Estimates for ideal, clean interfaces

P42/mnm IrO2(100) on P6/mmm NbB2(0001) by surrogate r2SCAN+rVV10 -> work of separation 5.4 J/m²
Fm-3m ThP(100)/F-43m YPtSb(100) stack by surrogate r2SCAN+rVV10 (remark: this method failed a lab check: work of separation) -> work of separation 1.5 J/m²